Estimated by a model fitted to DFT

| Compound | Space group | Case | Method | Remark | Result |
|---|---|---|---|---|---|
| sapphire (Al₂O₃) | - | vacancy–Cu defect pair (V(Al)–Cuᵢ) | ML-HSE06 | shallow levels aren't counted | trap level E_t − E_v (+/0) 1.1 eV |
| w-AlN | - | P–Sr defect pair (PN–SrAl) | ML-estimated HSE06 | shallow levels aren't counted | trap level E_t − E_v (0/-) 2.09 eV |
| hexagonal La₂O₃ | - | Co–O defect pair (Coᵢ–Oᵢ) | ML-estimated HSE06 | shallow levels aren't counted | trap level E_t − E_v (0/-) 2.79 eV |
| 4H-SiC | P6₃mc | Mo–Pd defect pair (MoSi–PdSi) | surrogate HSE06 | shallow levels aren't counted | trap level E_t − E_v (2+/+) 0.3 eV |
| rutile TiO₂ | P4₂/mnm | Fe–Mn defect pair (Fe(Ti)–Mnᵢ) | ML-estimated HSE06 | shallow levels aren't counted | trap level E_t − E_v (0/-) 2.8 eV |
| cubic Sc₂O₃ | - | Hf–Si defect pair (HfSc–SiSc) | surrogate HSE06 | shallow levels aren't counted | trap level E_t − E_v (0/2-) 5.35 eV |
| InGaZnO₄ | P2/m | I–Na defect pair (I(O)–Naᵢ), ordered alloy structure | surrogate HSE06 | shallow levels aren't counted | trap level E_t − E_v (3+/2+) 0.04 eV |
| zincblende ZnTe | - | C–In defect pair (CTe–InZn) | surrogate HSE06 | shallow levels aren't counted | trap level E_t − E_v (+/-) 0.01 eV |
| cubic GaAs | - | Zn–N defect pair (Zn(Ga)–Nᵢ) | ML-estimated HSE06 | shallow levels aren't counted | trap level E_t − E_v (-/2-) 1.18 eV |
| zincblende Si₀.₅Ge₀.₅ | - | C–N defect pair (Cᵢ–Nᵢ), ordered alloy structure | ML-HSE06 | shallow levels aren't counted | trap level E_t − E_v (+/0) 0.15 eV |
| diamond-cubic Ge | Fd3̄m | S–Se defect pair (SGe–SeGe) | ML-HSE06 | shallow levels aren't counted | trap level E_t − E_v (2+/0) 0.66 eV |
| beta-Si₃N₄ | - | Se–H defect pair (Se(N)–Hᵢ) | estimated HSE06 | shallow levels aren't counted | trap level E_t − E_v (0/2-) 5.36 eV |
| monoclinic HfO₂ | P2₁/c | N–Fe defect pair (N(O)–Feᵢ) | ML-predicted HSE06 | shallow levels aren't counted | trap level E_t − E_v (+/0) 3.14 eV |
| rutile GeO2 | P42/mnm | Be on Ge's site next to Mg on Ge's site | ML-estimated HSE06 | shallow levels aren't counted | trap level E_t − E_v (-/2-) 1.38 eV |
| quartz (SiO₂) | P3₂21 | P–P defect pair (PO–PSi) | ML-predicted HSE06 | shallow levels aren't counted | trap level E_t − E_v (+/0) 2.52 eV |
| monoclinic ZrO₂ | - | Se–Sr defect pair (SeO–SrZr) | ML-HSE06 | shallow levels aren't counted | trap level E_t − E_v (2+/0) 1.51 eV |
| tetragonal SrTiO3 | I4/mcm | Cu on Sr's site next to Nb on Ti's site | estimated HSE06 | shallow levels aren't counted | trap level E_t − E_v (+/0) 1.07 eV |
| cubic Y2O3 | Ia-3 | In on Y's site next to K on Y's site | surrogate HSE06 | shallow levels aren't counted | trap level E_t − E_v (-/2-) 1.39 eV |
| wurtzite GaN | P63mc | In on Ga's site next to interstitial O | ML-HSE06 | shallow levels aren't counted | trap level E_t − E_v (0/2-) 2.48 eV |
| diamond cubic Si | Fd3̄m | Al–Mg defect pair (AlSi–MgSi) | ML-estimated HSE06 | shallow levels aren't counted | trap level E_t − E_v (+/0) 0.1 eV |
| beta-Ga₂O₃ | C2/m | Ta–Na defect pair (Ta(Ga)–Naᵢ) | ML-estimated HSE06 | shallow levels aren't counted | trap level E_t − E_v (2+/+) 3.41 eV |
| cubic diamond (C) | - | Si–Cl defect pair (Si(C)–Clᵢ) | estimated HSE06 | shallow levels aren't counted | trap level E_t − E_v (0/-) 4.19 eV |
| h-BN | P6₃/mmc | Hf–Sb defect pair (HfB–SbB) | ML-estimated HSE06 | shallow levels aren't counted | trap level E_t − E_v (3+/2+) 1.36 eV |
| 2H-WS₂ | - | K–Ta defect pair (KW–TaW) | surrogate HSE06 | shallow levels aren't counted | trap level E_t − E_v (+/0) 0.08 eV |